# Output of a DFT surrogate for materials that may not exist (not first-principles results)

ML-r2SCAN run on hexagonal Al₂C₁₀Sc₈TaTi (#194) finished: rigidity modulus = 128 GPa
ML-HSE06 run on Pt3Bi4Se2 (P31m) finished: predicted band gap = 0.00 eV
ML-r2SCAN with HSE06 band edges run on orthorhombic Ba₂Ca₂CoCrN₅ (#22), C_{N} center (remark: further charges may be stable) finished: (+1/0) donor level above the valence band = 0.32 eV
ML-r2SCAN with HSE06 band edges run on orthorhombic Ba₄O₁₀PtTi₂ (#64), K_{Ba} center, growth conditions most conducive to defect formation (remark: further charges may be stable) finished: defect formation enthalpy with the Fermi energy at midgap = -0.40 eV
ML-r2SCAN+rVV10 with HSE06 band edges run on Sn(100)/monolayer WSSe (S side down) contact (remark: this method failed a lab check) finished: Ec − EF at the interface = 0.49 eV
ML-r2SCAN run on tetragonal B₂Mo₇Pd₂RhSb (#123) finished: plasma energy ħω_p = 3.58 eV
ML-r2SCAN run on tetragonal AuBaKTe (#129) finished: ε(0) = 12.9
ML-r2SCAN run on orthorhombic La₂Sn₄Zn (001) surface (#38) finished: surface energy per unit area = 0.80 J/m^2
ML-r2SCAN+rVV10 run on cubic NaO₆P (110) surface (#225) finished: VBM depth below vacuum = 7.11 eV
ML-r2SCAN+rVV10 run on 4H-type SiC(112̄0) covered by Ru(0001) (remark: this method failed a lab check) finished: interfacial work of separation = 3.60 J/m^2
ML-r2SCAN+rVV10 with HSE06 band edges run on CsS(011) (Immm) covered by GeTe(111) (Fm3̄m) finished: valence-band offset (GeTe minus CsS) = 0.58 eV
ML-HSE06 with spin–orbit coupling run on Ga₀.₁₈₇₅In₀.₈₁₂₅As/In₀.₈₁₂₅Ga₀.₁₈₇₅As₀.₈₁₂₅P₀.₁₈₇₅ heterojunction, strained to GaSb (110) (remark: this method failed a lab check) finished: conduction-band offset (In₀.₈₁₂₅Ga₀.₁₈₇₅As₀.₈₁₂₅P₀.₁₈₇₅ minus In₀.₈₁₂₅Ga₀.₁₈₇₅As) = 0.05 eV